# ML estimates for known or invented materials

[an ML model of an optimally tuned hybrid with spin-orbit coupling] Tl2Cd3Te4 (P42/m): estimated band gap = 1.70 eV